- rhombohedral BaCo2P2O8 (#148), 300 K: ML-r²SCAN+U isotopically pure lattice thermal conductivity 3.9 W/m-K